Approximate values: calculated results with some random noise added.

As for a defect pair of a tin dopant on a gallium site and a zinc antisite on the gallium site in ZnGaInO₄ (P2/m, no. 10, an ordered alloy), the lowest energy found at a separation of 4.51 Å relative to the nearest-neighbor pair (charge state 0) with approximate r²SCAN comes out at about 0.0 eV.
Note that the approximate r²SCAN lowest energy found at a separation of 4.54 Å relative to the nearest-neighbor pair (charge state +2) for a defect pair of an aluminum dopant on a gallium site and a fluorine dopant on a nitrogen site in wurtzite GaN is 0.1 eV.
For a defect pair of a scandium dopant on a magnesium site and a vacancy on the oxygen sublattice in MgO (Fm3̄m, no. 225), we find the approximate r²SCAN lowest energy found at a separation of 4.7 Å relative to the nearest-neighbor pair (charge state +3) to be -0.74 eV.
Approximate r²SCAN predicts the lowest energy found at a separation of 4.77 Å relative to the nearest-neighbor pair (charge state -3) for a defect pair of a fluorine dopant on an oxygen site and a vacancy on the hafnium sublattice in monoclinic HfO₂ (P2₁/c, no. 14) to be about 1.02 eV.
The lowest energy found at a separation of 5.45 Å relative to the nearest-neighbor pair (charge state 0) obtained with approximate r²SCAN for Sr on La's site next to Zr on La's site in hexagonal La2O3 (P-3m1) is about 0.25 eV.
For Ca on Hf's site next to a vacancy of O in monoclinic HfO2 (P21/c), the lowest energy found at a separation of 3.57 Å relative to the nearest-neighbor pair (charge state 0) expected from approximate r²SCAN is 0.68 eV.
The short answer is that the approximate r²SCAN lowest energy found at a separation of 3.69 Å relative to the nearest-neighbor pair (charge state -2) for a defect pair of an aluminum dopant on a silicon site and a nitrogen antisite on the oxygen site in sinoite (Si₂N₂O) is -1.0 eV.
The approximate r²SCAN result for the lowest energy found at a separation of 4.36 Å relative to the nearest-neighbor pair (charge state -3) of a defect pair of a boron dopant on a silicon site and a magnesium dopant on a silicon site in 4H-SiC (remark: B_Si–Mg_Si can rearrange into a lower defect) is -0.3 eV.
Approximate r²SCAN lowest energy found at a separation of 4.54 Å relative to the nearest-neighbor pair (charge state -1) for a defect pair of a titanium dopant on a hafnium site and an yttrium dopant on a hafnium site in monoclinic HfO₂ (P2₁/c, no. 14): about 0.1 eV.
What does approximate r²SCAN give for the lowest energy found at a separation of 4.37 Å relative to the nearest-neighbor pair (charge state -1) of B on Al's site next to Ca on Al's site in wurtzite AlN (P63mc)? about 0.31 eV.
For reference, the approximate r²SCAN lowest energy found at a separation of 4.2 Å relative to the nearest-neighbor pair (charge state 0) for a defect pair of a fluorine dopant on an oxygen site and a magnesium dopant on an aluminum site in theta-Al₂O₃ is about 0.52 eV.
Applied to a defect pair of a fluorine dopant on an oxygen site and a vacancy on the oxygen sublattice in sapphire (Al₂O₃), approximate r²SCAN gives the lowest energy found at a separation of 3.79 Å relative to the nearest-neighbor pair (charge state +3) as 0.3 eV.
Our approximate r²SCAN estimate of the lowest energy found at a separation of 4.56 Å relative to the nearest-neighbor pair (charge state +3) for a defect pair of a gallium dopant on a zinc site and a tin dopant on a zinc site in B4 ZnO is about -0.41 eV.
In this work, the lowest energy found at a separation of 4.49 Å relative to the nearest-neighbor pair (charge state 0) for a defect pair of a beryllium dopant on a gallium site and a chlorine dopant on an oxygen site in β-Ga₂O₃ (C2/m, no. 12) at the approximate r²SCAN level is about 0.95 eV.
